Approximate values from a learned model for real and hypothetical materials.

crystal	space group	method	valence band maximum below the vacuum level [eV]
NbCs₃Se₄(010) surface	Pnma	ML-r2SCAN+rVV10	4.14